Formula  Symmetry  System  Theory  Work function [eV]
Rh4Ge3Ta (116) surface  No. 139  -  ML-r²SCAN  4.60
elemental tin (0001) surface  No. 166  -  ML-r²SCAN  4.23
FeSbB (001) surface  No. 12  -  ML-r²SCAN  4.53
Ti4Zn3Al  Pmmm  (112) surface  ML-r²SCAN  4.33
BaCu8Hg2Ge2Au (11-1) surface  No. 1  -  ML-r²SCAN  3.82
La2PtGa8 (103) surface  No. 123  -  ML-r²SCAN  3.70
Be2Cu3Pt (101) surface  No. 140  -  ML-r²SCAN  4.60
Ca2TaTe4 (021) surface  No. 8  -  ML-r²SCAN+rVV10  4.43